Learned estimates of DFT results for materials that may not exist.

Compound & Space group & Functional & Predicted band-gap energy (incl. SOC) [eV] \\
\hline
Sn2MgLi2S4 & R-3m & ML-hybrid DFT (HSE06) & 1.50 \\
AuFrSiS3 & C2/m & ML-r2SCAN+rVV10 & 2.30 \\
NbKO2 & Cm & ML-hybrid DFT (HSE06) & 1.70 \\
CsSb2O8P & C2/c & ML-hybrid DFT (HSE06) & 4.35 \\